CuNdO$_{3}$ in #148, (0001) slab; ML-r2SCAN meta-GGA; meta-GGA (r2SCAN) adsorption energy for *O 3.14 eV
La$_{4}$ZnGe$_{4}$Mo$_{2}$Rh$_{6}$ in #123; ML-r2SCAN meta-GGA; free-carrier plasma frequency 2.55 eV
amorphous Si$_{0.53}$B$_{0.27}$Ga$_{0.2}$O$_{x}$; ML-r2SCAN meta-GGA (remark: a learned potential made the glass); static dielectric constant 4.60
HfSn$_{3}$O$_{8}$ in #71, vanadium dopant on a tin site; ML-HSE06 hybrid DFT (remark: further charges may be stable); ε(0/+1) − E$_{v}$ 1.35 eV
La$_{4}$SnTe$_{3}$ in #13, (111) slab; ML-r2SCAN+rVV10; vacuum work function 3.01 eV
Y17Bi3HF59 in Pm; ML-HSE06 hybrid DFT; estimated band gap 6.96 eV
Fr$_{2}$KI$_{3}$ in #164, interstitial potassium (K$_\text{i}$) diffusion, ion charge: 1, path: the easiest; ML-r2SCAN+rVV10 on a learned potential's paths; activation energy for migration 0.27 eV
Eu$_{2}$MgCoNi$_{4}$Ag$_{3}$Ru$_{3}$ in #157; ML-r2SCAN meta-GGA; bulk elastic modulus 106 GPa
MgSnTe$_{2}$ in #62, v$_\text{Te}^{0}$ center, under tellurium-rich conditions; ML-HSE06+D3; defect formation energy 2.53 eV
N$_{17}$H$_{15}$ClO$_{2}$S in #2; ML-r2SCAN+rVV10; CBM effective mass 14.6 m_0
Ag2W5S12 in P2; ML-r2SCAN+rVV10; G 20.3 GPa
1L zirconium nitride chloride in contact with tin(100); ML-r2SCAN+rVV10 with HSE06 band edges (remark: this method failed a lab check); barrier height Φ$_{Bn}$ 0.19 eV